Learned estimates of DFT results for real and hypothetical materials

Q: What does ML-HSE06 give for Sr2MnMoO6 [I4/m]?
A: The normal-incidence reflectance below the band gap is 0.17.